Estimated by a model fitted to DFT

{"compound": "GaAs", "space_group": "F-43m", "system": "Si substituting As and migrating via a As vacancy carrying total charge -2, zinc-blende", "method": "estimated HSE06", "migration barrier [eV]": 2.74}
{"compound": "Cu2O", "system": "Sn_int(0), cuprite", "method": "ML-r2SCAN", "migration barrier [eV]": 0.47}